compound & symmetry & case & method & remark & VBM depth below vacuum [eV] \\
\hline
In2Sc13RhO24 (110) surface & P-1 & - & ML-r2SCAN & - & 4.87 \\
Tl4TiBi2TeO13 (20-1) surface & P21 & - & ML-r2SCAN & - & 5.79 \\
TiSeO4 (001) surface & P21 & - & ML-r2SCAN+rVV10 & - & 7.45 \\
ordered Mg0.5Zn0.5Br2 (110) surface & I41cd & - & ML-r2SCAN & - & 7.27 \\
BaSn7S8 (10-14) surface & R3m & - & ML-r2SCAN+rVV10 & - & 4.45 \\
CaSe & Cmcm & (010) surface & ML-r2SCAN+rVV10 & - & 4.72 \\
Li4TaN3 (111) surface & Ibca & - & ML-r2SCAN & - & 3.65 \\
ordered Si0.75Ge2.25P4 (110) surface & Imma & - & ML-r2SCAN & - & 5.34 \\
Ag5Hf2F13 (112) surface & P-1 & - & ML-r2SCAN+rVV10 & - & 6.83 \\
Cs5AuO2(CO3) & Pmm2 & (100) surface plane & ML-r2SCAN+rVV10 & - & 2.05 \\
Sr2PdTiO6 (211) surface & Fm-3m & - & ML-r2SCAN+rVV10 & - & 5.87 \\
TbAlSe3 (100) surface & P21/c & - & ML-r2SCAN & 4f levels left out & 6.11 \\
CdAlAsSe (11-20) surface & R3m & - & ML-r2SCAN+rVV10 & - & 5.80 \\
Hg3MnS4 & P3m1 & (11-20) surface & ML-r2SCAN & - & 5.65 \\
CsSrSiO3(OH) & P21 & (301) surface plane & ML-r2SCAN & - & 4.27 \\
RbNa6LiMo2O10 & P-1 & (110) surface & ML-r2SCAN & - & 4.35 \\
RbLaS2 & R-3m & (10-14) surface & ML-r2SCAN & - & 4.76 \\
Zn2LaNbO6 (10-1) surface & P21/c & - & ML-r2SCAN & - & 6.06 \\
LiNiH9C2O10 & P-1 & (010) surface & ML-r2SCAN+U & - & 6.08 \\
Hf6Mg7V9SiN21 (010) surface & Cc & - & ML-r2SCAN & - & 3.10 \\
C3H10NO5P (011) surface & P21/c & - & ML-r2SCAN+rVV10 & - & 6.45 \\
CsRb7Si7W (10-11) surface & R-3m & - & ML-r2SCAN & - & 1.87 \\
K2CdSiH6 (0001) surface & R-3m & - & ML-r2SCAN & - & 4.16 \\
RbTl2MoF6 (100) surface & Fm-3m & - & ML-r2SCAN+U & - & 4.67 \\